Predictions of a model fitted to DFT (not first-principles results).

Calculations on BaRh2Si2 (I4/mmm, no. 139) with ML-r2SCAN yield an electrical resistivity times electron MFP of 27.3 ×10⁻¹⁶ Ω m². Calculations on YLiZnCl6 (P-31c, no. 163) with ML-r²SCAN shifted to the HSE06 gap yield an energy at which direct absorption first reaches 1 per micrometre of 5.99 eV. Calculations on a H interstitial (H_i) in Ti3O3N2 (Cmcm, no. 63) (optimal growth conditions for forming the defect) with ML-r²SCAN with HSE06 band edges (remark: further charges may be stable) yield a formation energy in the 0 charge state with the Fermi level at the valence band maximum of 1.57 eV. Calculations on Ti2TlC MAX phase with ML-r²SCAN+rVV10 yield a modulus of elasticity of 246 GPa. With ML-r2SCAN, we obtain for YAgSeS (P3m1, no. 156) a m_e*[001] of 1.09 m_0. With ML-r²SCAN+rVV10 and r²SCAN, we obtain for Sr3CaMgZnSb2P2 (Cmc2_1, no. 36) a largest shear piezoelectric modulus d of 14.8 pC/N. With ML-r²SCAN+U shifted to the HSE06 gap, we obtain for SrMnSnF6 (P312, no. 149) a direct absorption coefficient at 589 nm of 0.0 per μm. Calculations on the (10-10) surface of Ac2Ag3I9 (P-3m1) (from the bulk band edges) with ML-HSE06 yield an electron affinity (EA) of 3.24 eV.